Estimates for ideal, clean interfaces

{"compound": "SrCaGe(001)/TeO3(01-12) interface", "method": "ML-estimated r2SCAN+rVV10", "work of separation [J/m²]": 4.86}
{"compound": "FeCo(110)/PdHg(111) interface", "method": "ML-estimated r2SCAN+rVV10", "work of separation [J/m²]": 2.95}
{"compound": "Tl(10-10)/ZrTe3(001) interface", "method": "ML-estimated r2SCAN+rVV10", "work of separation [J/m²]": 0.63}
{"compound": "Co2MnSi(111)/Pb(100) interface", "method": "ML-estimated r2SCAN+rVV10", "work of separation [J/m²]": 2.44}
{"compound": "NbAs2(20-1)/Gd2BiO2(001) interface", "method": "ML-estimated r2SCAN+rVV10", "work of separation [J/m²]": 2.68}
{"compound": "HoRh(110)/YOF(01-12) interface", "method": "ML-estimated r2SCAN+rVV10", "remark": "this method failed a lab check: work of separation", "work of separation [J/m²]": 1.14}
{"compound": "NbB2(10-11)/As2SO6(001) interface", "method": "ML-estimated r2SCAN+rVV10", "remark": "this method failed a lab check: work of separation", "work of separation [J/m²]": 0.73}
{"compound": "Pa(110)/ErMg(100) interface", "method": "ML-estimated r2SCAN+rVV10", "work of separation [J/m²]": 2.63}
{"compound": "RuAl(100)/LaTe(100) interface", "method": "ML-estimated r2SCAN+rVV10", "work of separation [J/m²]": 3.18}
{"compound": "MnPt(110)/TiO2(110) [P4_2/mnm] interface", "method": "ML-estimated r2SCAN+rVV10", "remark": "this method failed a lab check: work of separation", "work of separation [J/m²]": 1.44}
{"compound": "NbTe2(10-1)/Ni2Si(001) interface", "method": "ML-estimated r2SCAN+rVV10", "work of separation [J/m²]": 1.49}
{"compound": "P6/mmm HfB2(0001) on Fd-3m YRh2(100)", "method": "ML-estimated r2SCAN+rVV10", "work of separation [J/m²]": 4.72}
{"compound": "ZrSi2(010)/Ta5N6(10-10) interface", "method": "ML-estimated r2SCAN+rVV10", "work of separation [J/m²]": 4.6}
{"compound": "Pm-3n Mo3Ge(100) on I4/mcm AgAuF4(100)", "method": "ML-estimated r2SCAN+rVV10", "remark": "this method failed a lab check: work of separation", "work of separation [J/m²]": 4.25}
{"compound": "ThGe(100)/AuBr(001) interface", "method": "ML-estimated r2SCAN+rVV10", "remark": "this method failed a lab check: work of separation", "work of separation [J/m²]": 0.56}
{"compound": "tetragonal BaTiO3(110)/ZnAl2O4(110) interface", "method": "ML-estimated r2SCAN+rVV10", "work of separation [J/m²]": 2.8}